Machine-learning estimates, not calculations

We ran ML-estimated DFT-HSE06 on a Ca–Mo defect pair (Ca<sub>Ga</sub>–Mo<sub>Ga</sub>) in β-gallium sesquioxide (C2/m) and found that its E<sub>bind</sub> for (Ca<sub>Ga</sub>–Mo<sub>Ga</sub>)<sup>+2</sup> from Ca<sub>Ga</sub><sup>-1</sup> + Mo<sub>Ga</sub><sup>+3</sup> (positive = bound) is 1.31 eV.
When a Zr–K defect pair (Zr<sub>Mg</sub>–K<sub>i</sub>) in MgO (magnesium monoxide) (Fm-3m) is calculated with ML-estimated DFT-HSE06 (remark: shallow levels aren't counted), the (+2/+1) charge transition level above the VBM is 4.98 eV.
We ran ML-predicted DFT-HSE06 on a S–F defect pair (S<sub>C</sub>–F<sub>i</sub>) in 3C-carborundum and found that its E<sub>bind</sub> for neutral defects (positive = bound) is 3.34 eV.
We ran surrogate DFT-HSE06 on a Ba–N defect pair (Ba<sub>Mo</sub>–N<sub>i</sub>) in 2H-moly disulfide (remark: shallow levels aren't counted) and found that its (0/−1) charge transition level above the VBM is 0.42 eV.
When Mn migration by the interstitial mechanism in TiO2 (I41/amd) (anatase, charge +2) is calculated with ML-estimated DFT-r2SCAN, the migration barrier is 0.83 eV.
When a Sn–Be defect pair (Sn<sub>Hf</sub>–Be<sub>i</sub>) in baddeleyite-type hafnium(IV) oxide is calculated with estimated DFT-HSE06, the E<sub>bind</sub> for (Sn<sub>Hf</sub>–Be<sub>i</sub>)<sup>-2</sup> from Sn<sub>Hf</sub><sup>-2</sup> + Be<sub>i</sub><sup>0</sup> (positive = bound) is 0.55 eV.
We ran ML-predicted DFT-HSE06 on a Ba–Zn defect pair (Ba<sub>Al</sub>–Zn<sub>Al</sub>) in sapphire (aluminum(III) oxide) (remark: shallow levels aren't counted) and found that its (−1/−2) charge transition level above the VBM is 2.38 eV.
We ran surrogate DFT-HSE06 on a W–Be defect pair (W<sub>Hf</sub>–Be<sub>i</sub>) in ordered Hf<sub>0.5</sub>Zr<sub>0.5</sub>O<sub>2</sub> (Pc) (ordered arrangement of the alloy atoms) and found that its E<sub>bind</sub> for (W<sub>Hf</sub>–Be<sub>i</sub>)<sup>0</sup> from W<sub>Hf</sub><sup>0</sup> + Be<sub>i</sub><sup>0</sup> (positive = bound) is 0.72 eV.